Calculated results with some random noise added

| crystal | space group | system | method | remark | result |
|---|---|---|---|---|---|
| alpha-Al2O3 | #167 | complex of C replacing O and Y replacing Al | approximate HSE06 hybrid DFT | the host may rearrange around C_O–Y_Al(+2) | binding energy (positive if they attract) (C_O(+2) + Y_Al(0) → C_O–Y_Al(+2)) 1.21 eV |
| β-Si3N4 | #176 | complex of Ge replacing Si and O replacing N | approximate HSE06 hybrid DFT | the host may rearrange around Ge_Si–O_N(-3); some electrons of Ge_Si–O_N(-3) may be the host's own; the host may rearrange around O_N(-1) | binding energy (positive if they attract) (Ge_Si(-2) + O_N(-1) → Ge_Si–O_N(-3)) 0.13 eV |
| monoclinic ZrO2 | #14 | complex of N replacing O and Ti replacing Zr | approximate HSE06 hybrid DFT | - | binding energy (positive if they attract) (Fermi level at mid-gap) -0.06 eV |
| 4H-SiC | #186 | complex of Si on the C site and a H interstitial defect | approximate HSE06 hybrid DFT | - | binding energy (positive if they attract) (Si_C(0) + H_i(+1) → Si_C–H_i(+1)) -0.37 eV |
| HfZrO4 | #7 | complex of Mg replacing Hf and Y replacing Zr, long-range-ordered alloy | approximate HSE06 hybrid DFT | the host may rearrange around Mg_Hf(0) | binding energy (positive if they attract) (Mg_Hf(0) + Y_Zr(-1) → Mg_Hf–Y_Zr(-1)) 0.66 eV |
| diamond (C) | - | complex of a substitutional Al dopant and a substitutional Be dopant | approximate HSE06 hybrid DFT | - | binding energy (positive if they attract) (Al_C(0) + Be_C(0) → Al_C–Be_C(0)) 5.5 eV |
| wurtzite ZnO | #186 | complex of Cu replacing Zn and N replacing O | approximate HSE06 hybrid DFT | - | binding energy (positive if they attract) (between neutral defects) 0.63 eV |
| monoclinic HfO2 | #14 | complex of In replacing Hf and S replacing O | approximate HSE06 hybrid DFT | In_Hf–S_O(+7) may not be converged; the host may rearrange around In_Hf(+1); S_O(+8) may not be converged; a level of In_Hf–S_O may be missing | binding energy (positive if they attract) (Fermi level at the host's own trapped hole's level) 1.35 eV |
| alpha-quartz SiO2 | #154 | complex of B replacing Si and C replacing Si | approximate HSE06 hybrid DFT | the host may rearrange around B_Si–C_Si(+1) | binding energy (positive if they attract) (B_Si(0) + C_Si(+1) → B_Si–C_Si(+1)) 0.76 eV |
| beta-Ga2O3 | C2/m | In on Ga's site next to S on O's site | approximate HSE06 hybrid DFT | - | binding energy (positive if they attract) (Fermi level at the conduction band's bottom) 0.12 eV |
| ZB GaAs | - | complex of Si replacing As and Si replacing As | approximate HSE06 hybrid DFT | - | binding energy (positive if they attract) (Si_As(-1) + Si_As(-1) → Si_As–Si_As(-2)) -0.24 eV |
| wurtzite GaN | - | complex of a F interstitial defect and a F interstitial defect | approximate HSE06 hybrid DFT | F_i can rearrange into a lower defect | binding energy (positive if they attract) (F_i(-1) + F_i(-1) → F_i–F_i(-2)) 0.31 eV |
| cubic Y2O3 | #206 | complex of F replacing O and N replacing O | approximate HSE06 hybrid DFT | F_O–N_O(+5) may not be converged | binding energy (positive if they attract) (Fermi level at the host's own trapped hole's level) -1.63 eV |
| c-In2O3 | - | complex of C replacing O and Ti replacing In | approximate HSE06 hybrid DFT | - | binding energy (positive if they attract) (between neutral defects) 0.59 eV |
| diamond cubic Si | - | complex of a substitutional Bi dopant and a substitutional Sb dopant | approximate HSE06 hybrid DFT | - | binding energy (positive if they attract) (Bi_Si(+1) + Sb_Si(+1) → Bi_Si–Sb_Si(+2)) -0.06 eV |
| 2H-WSe2 | #194 | complex of Nb replacing W and a missing Se atom | approximate HSE06 hybrid DFT | - | binding energy (positive if they attract) (between neutral defects) -0.21 eV |
| diamond-cubic Ge | Fd-3m | N on Ge's site next to Sn on Ge's site | approximate HSE06 hybrid DFT | - | binding energy (positive if they attract) (between neutral defects) 0.27 eV |
| InGaZnO4 | #10 | complex of Sn replacing In and a missing In atom, long-range-ordered alloy | approximate HSE06 hybrid DFT | - | binding energy (positive if they attract) (Sn_In(+1) + v_In(-2) → Sn_In–v_In(-1)) 1.16 eV |
| 2H-AlN | - | complex of Be replacing Al and a missing N atom | approximate HSE06 hybrid DFT | - | binding energy (positive if they attract) (Be_Al(0) + v_N(+2) → Be_Al–v_N(+2)) 3.04 eV |